Surrogate-model predictions

monoclinic ZrO₂, Re at the Zr position adjacent to interstitial H (Re_Zr–Hᵢ) / surrogate DFT-HSE06 / pair binding energy (Re_Zr•• + Hᵢ• -> (Re_Zr-Hᵢ)•••, positive if bound) -0.22 eV